Estimates for ideal, clean interfaces

We ran ML-r2SCAN+rVV10 on HfMo2 (110) (Fd-3m) covered by Ti (10-11) (P63/mmc) and found that its interface separation energy is 4.6 J/m². When Ac (100) (Fm-3m) covered by ZrAl3 (001) (I4/mmm) is calculated with ML-r2SCAN+rVV10, the interface separation energy is 2.3 J/m².